ML estimates for real and hypothetical materials:

ML-HSE06 with spin–orbit coupling gives the interface of Ga$_{0.9375}$Al$_{0.0625}$Sb with AlSb$_{0.6875}$As$_{0.3125}$ on a (001) InP$_{0.625}$Sb$_{0.375}$ substrate (remark: this method failed a lab check) an E$_{c}$(AlAs$_{0.3125}$Sb$_{0.6875}$) - E$_{c}$(Al$_{0.0625}$Ga$_{0.9375}$Sb) of 0.21 eV.

ML-HSE06 with spin–orbit coupling gives Al0.1875Ga0.8125As/In0.125Ga0.875P0.8125Sb0.1875 on GaAs(110) (remark: this method failed a lab check) an E$_{c}$(In$_{0.125}$Ga$_{0.875}$P$_{0.8125}$Sb$_{0.1875}$) - E$_{c}$(Al$_{0.1875}$Ga$_{0.8125}$As) of 0.16 eV.

ML-HSE06 with spin–orbit coupling predicts that the interface of CdSe$_{0.1875}$S$_{0.8125}$ with In$_{0.4375}$Ga$_{0.5625}$As$_{0.75}$P$_{0.25}$ on a (110) GaAs substrate (remark: this method failed a lab check) has an E$_{c}$(In$_{0.4375}$Ga$_{0.5625}$As$_{0.75}$P$_{0.25}$) - E$_{c}$(CdS$_{0.8125}$Se$_{0.1875}$) of 0.37 eV.

ML-HSE06 with spin–orbit coupling predicts that In0.25Ga0.75As/In0.25Al0.5625Ga0.1875As on GaAs(001) (remark: this method failed a lab check) has an E$_{c}$(In$_{0.25}$Al$_{0.5625}$Ga$_{0.1875}$As) - E$_{c}$(In$_{0.25}$Ga$_{0.75}$As) of 0.52 eV.

ML-HSE06 with spin–orbit coupling predicts that the interface of Ga$_{0.0625}$In$_{0.9375}$As with AlSb$_{0.75}$P$_{0.25}$ on a (110) InP substrate (remark: this method failed a lab check) has an E$_{c}$(AlP$_{0.25}$Sb$_{0.75}$) - E$_{c}$(In$_{0.9375}$Ga$_{0.0625}$As) of 0.83 eV.

ML-HSE06 with spin–orbit coupling gives the interface of Al$_{0.375}$In$_{0.625}$As with MgSe on a (001) In$_{0.4375}$Ga$_{0.5625}$Sb substrate (remark: this method failed a lab check) an E$_{c}$(MgSe) - E$_{c}$(In$_{0.625}$Al$_{0.375}$As) of 0.88 eV.

ML-HSE06 with spin–orbit coupling predicts that the interface of InP$_{0.25}$As$_{0.75}$ with Ga$_{0.375}$In$_{0.625}$As on a (001) InP substrate (remark: this method failed a lab check) has an E$_{c}$(In$_{0.625}$Ga$_{0.375}$As) - E$_{c}$(InAs$_{0.75}$P$_{0.25}$) of -0.03 eV.

ML-HSE06 with spin–orbit coupling predicts that the interface of Al$_{0.1875}$In$_{0.8125}$As with InP on a (001) GaSb substrate (remark: this method failed a lab check) has an E$_{c}$(InP) - E$_{c}$(In$_{0.8125}$Al$_{0.1875}$As) of 0.23 eV.